Read every value below as a machine-learned estimate of what the stated method would give, not as a calculation or measurement. Some random noise has been added.

In this work, the relaxed separation work (lower of the values for leaving the impurity on the film or on the substrate) for an overlayer of Ag (001) on Ta₂B (101) (CuAl2 type) with 9.9 zirconium atoms per square nanometre at the buried interface (remark: not checked against measurements) at the surrogate r²SCAN level is 2.3 J m-2.
[surrogate r²SCAN] The work of separation for an interface holding 4.5e14 hydrogen atoms per square centimetre between Sn (100) and Co-terminated CoSi (111) (FeSi type) (remark: not checked against measurements) is about 0.9 J m-2.
The entry for the interface between Rh (001) and ZrO₂ (100) (polar orthorhombic hafnia structure) containing 1.1e15 fluorine atoms per square centimetre (remark: not checked against measurements) records the surrogate r²SCAN relaxed film-substrate work of separation as about 1.1 J m-2.
The predicted binding energy (positive if they attract) (between neutral defects) for substitutional F complexed with the Zn interstitial in Si-I, using surrogate HSE06, is about 3.5 eV.
With surrogate r²SCAN, the minimum segregation energy (interface minus semiconductor interior, at the most favourable site) for the W/Si (001) heterointerface hosting selenium at a site normally held by Si (remark: an idealized interface) is -1.98 eV.
The surrogate HSE06 number for the interstitial-to-cluster binding energy of diamond cubic Si (Fd-3m) containing chromium at an interstitial site attached to a cluster of two N substituted next to a vacancy (remark: all defects neutral) is about 1.99 eV.
The surrogate HSE06 prediction for the E_bind (energy released on pairing) for neutral defects of a Sr dopant on a Ge site neighboring an interstitial Co atom in zinc-blende SiGe (alloy in an ordered configuration) is about 2.4 eV.
As for the TiN (001)/Zr-terminated SrZrO₃ (010) (orthorhombic perovskite type) interface after the addition of boron at 1/2 monolayer coverage (remark: this method failed a lab check: a work of adhesion's change between two substrates), the work of separation after relaxation with surrogate r²SCAN+rVV10 comes out at 1.76 J m-2.
Note that the surrogate HSE06 binding energy Eb for neutral defects (positive = bound) for a lanthanum–nitrogen defect pair (LaGa–NP) in zinc-blende gallium phosphide (F-43m) is 1.4 eV.
Note on a phosphorus–boron defect pair (P_B–B_i) in hexagonal boron nitride: E_bind (positive means attraction) for neutral defects with surrogate HSE06 is about 3.3 eV.
In the case of Br on O's site next to Mo on Be's site in wurtzite BeO (P63mc), the binding energy (positive if they attract) (between neutral defects) from surrogate HSE06 is -0.4 eV.
Here the binding energy (positive if they attract) (between neutral defects) for In on Sn's site next to interstitial Fe in alpha-SnO (P4/nmm) is given by surrogate HSE06 as about 1.36 eV.
With surrogate HSE06, the binding energy (positive if they attract) (between neutral defects) for B-site Ni complexed with B-site Ni (Ni(B)–Ni(B)) in hexagonal boron nitride is about 1.2 eV.
In the case of the C4V cluster in Si with the oxygen interstitial attached (remark: all defects neutral), the interstitial trapping energy from surrogate HSE06 is 0.0 eV.
The entry for the Zn_Si substitutional defect located at the Si (001)/a-ScTaO₄ boundary (remark: an idealized interface; a learned potential made the glass) records the surrogate r²SCAN bulk-to-interface transfer energy (dopant energy at the best interface site minus that in the semiconductor) as about -1.1 eV.
According to surrogate r²SCAN+rVV10, the separation energy per unit area (after relaxation, impurity kept on the side that minimizes the energy) for the Au (111)-on-NiGe (011) (MnP type) interface carrying 2.8 nitrogen atoms per square nanometre (remark: this method has passed no lab check, and failed one on pairs that react) equals 1.7 J m-2.
In this work, the relaxed separation work (lower of the values for leaving the impurity on the film or on the substrate) for the interface between Ag (111) and LaAlO₃ (101̄4) (rhombohedral perovskite type) containing 1.1e15 boron atoms per square centimetre (remark: this method failed a lab check: a work of adhesion's change between two substrates) at the surrogate r²SCAN+rVV10 level is about 1.08 J m-2.
Our surrogate r²SCAN+rVV10 estimate of the relaxed work of separation (cost per unit area of detaching the film, with the impurity on the more favourable face) for Os (0001) on HfO₂ (101) (tetragonal zirconia structure) with nitrogen at an areal density of 13.4 nm^-2 trapped beneath the film (remark: this method failed a lab check: a work of adhesion's change between two substrates) is 0.27 J m-2.
